At the ML model of the study of a defect (r²SCAN, against HSE06's band edges) level, a $\mathrm{Br_{i}}$ center in protoenstatite (magnesium metasilicate) (remark: further charges may be stable) shows a defect's formation energy in mid-gap, under the growth that favours it of 4.89 eV. According to ML-r²SCAN+rVV10 with HSE06 band edges, a $\mathrm{V_{P}}$ center in Al$_4$AsP$_3$ [Pmn2$_1$, #31] (optimal growth conditions for forming the defect) (remark: further charges may be stable) has a formation energy with Fermi level in mid gap of 2.69 eV.